# ML estimates for known or invented materials (not calculations)

Crystal & Space group & System & Method & Result \\
\hline
Ti5In2Sn & I4/mmm & - & ML-r2SCAN meta-GGA & visible light transmittance of a 10 nm film 25.8 % \\
tetragonal CdI4Li2 & I-4, No. 82 & - & ML-r²SCAN and r²SCAN+rVV10 & linear birefringence 0.013 \\
orthorhombic Ag4CoNbSiTa & Cmme, No. 67 & - & ML-r2SCAN meta-GGA & interband part of Im ε(ω) at a photon energy of 3 eV 14.6 \\
monoclinic BrH13N2Se12 & C2, No. 5 & - & ML-r²SCAN+rVV10 & κ_min 0.423 W/m-K \\
tetragonal F4Fr2Mg & I4/mmm, No. 139 & (114) surface & ML-r2SCAN meta-GGA & azimuthally averaged tensile surface stress 0.41 N/m \\
BaSrMgSbP & Cmc21 & - & ML-r²SCAN and r²SCAN+rVV10 & sub-bandgap reflectance 0.226 \\
tetragonal Hf2O6Zr & P-42_1c, No. 114 & - & ML-r2SCAN meta-GGA & sum of infrared (IR) band intensities 10988 km/mol \\
hexagonal Bi3Co3La & P6_3/m, No. 176 & - & ML-r²SCAN+rVV10 & interband part of Im ε(ω) at a photon energy of 1.5 eV 22.6 \\
orthorhombic Al6LaSr2 & Pma2, No. 28 & - & ML-r2SCAN meta-GGA & hyperbolic bandwidth 0.000 eV \\
monoclinic S3Sb2 & C2, No. 5 & - & ML-r²SCAN+rVV10 and r²SCAN & integrated intensity of the strongest infrared absorption band 533 km/mol \\
cubic Al6Cd4STe12 & I-43m, No. 217 & - & ML-r2SCAN meta-GGA & maximum thickness-shear electromechanical coupling coefficient k² 0.3 % \\
Sr2I6Rh5 & I4/mmm & - & ML-r2SCAN meta-GGA & ρλ 55.1 ×10⁻¹⁶ Ω m² \\
monoclinic F3SV & P2_1/c, No. 14 & - & ML-r²SCAN+U shifted to the HSE06 gap & long-wavelength refractive index 1.96 \\
fluorite-type PtIn2(110)/rhombohedral LaAlO3(10-14) junction & - & - & ML-r²SCAN+rVV10 & minimum distance across the interface d_min 2.19 Å \\
orthorhombic BaO27Sn2Ta2V10 & Cmmm, No. 65 & - & ML-r²SCAN+U & hole effective mass along c 7.4 m_0 \\